A fitted model's guesses for known or invented materials (not calculations)

Crystal, Symmetry, Functional, Predicted Eg^dir (with SOC) [eV]
Na3ScU2O9, #164, ML-r2SCAN meta-GGA, 1.8
Ca4Si3Sn3WO19, #2, ML-HSE06 hybrid DFT, 5.0
KAl2SbO6, #10, ML-HSE06 hybrid DFT, 5.3
Ca2Sn, Fm-3m, ML-r2SCAN meta-GGA, 0.8
K2Ag2SnS4, P2/c, ML-HSE06 hybrid DFT, 2.3
Sc3Ga2Po5F5, #59, ML-r²SCAN+rVV10, 0.4
BiCoO3, #62, ML-GW (G0W0@r²SCAN), 1.2
Ba2In3GaTe4Se12, #2, ML-HSE06 hybrid DFT, 1.6
NaLi3Y3I12Cl3, #2, ML-r²SCAN+rVV10, 2.0
Ti2Tl4FeTe8Pb3, #4, ML-r²SCAN+rVV10, 0.7
Li2BaThO4, P2/m, ML-HSE06 hybrid DFT, 4.7
CsKSnO3, Cmcm, ML-HSE06 hybrid DFT, 3.9